strontium mercury zinc sulfide SrHg7Zn8S16 [P1]; ML-r2SCAN+rVV10 (remark: without LO-TO splitting); maximum zone-center phonon frequency (no LO-TO splitting): 339 cm^-1
cesium scandium fluoride Cs2ScF5 [P4/mmm]; ML-r²SCAN (remark: without LO-TO splitting); maximum zone-center phonon frequency (no LO-TO splitting): 530 cm^-1